Estimates for ideal, clean interfaces

crystal & method & remark & result \\
\hline
K(110) on Na2O(111) (antifluorite structure) & ML-estimated r²SCAN+rVV10 & this method failed a lab check: a work of adhesion's change between two substrates & interface separation energy 0.23 J/m2 \\
I4/mmm HfH2(101) on Pm-3m TiTc(100) & ML-estimated r²SCAN+rVV10 & - & work of separation per unit area 3.78 J/m2 \\
rhombohedral PtTe(0001) on orthorhombic TlF3(101) & ML-estimated r²SCAN+rVV10 & this method failed a lab check: work of separation & work of separation per unit area 0.75 J/m2 \\
P21/m Pt6Si5(001) on Im-3m Fe(110) & ML-estimated r²SCAN+rVV10 & - & work of separation per unit area 4.4 J/m2 \\
hexagonal CdSe(10-10) on rhombohedral KSmS2(0001) & ML-estimated r²SCAN+rVV10 & - & work of separation per unit area 0.33 J/m2 \\
orthorhombic TiB(210) on hexagonal GdInO3(10-10) & ML-estimated r²SCAN+rVV10 & this method failed a lab check: work of separation & work of separation per unit area 2.38 J/m2 \\
tetragonal La2BiO2(103) on cubic Rh(111) & ML-estimated r²SCAN+rVV10 & - & work of separation per unit area 2.25 J/m2 \\
Fm-3m Co(110) on I41/amd NbBO4(110) & ML-estimated r²SCAN+rVV10 & this method failed a lab check: work of separation & work of separation per unit area 1.57 J/m2 \\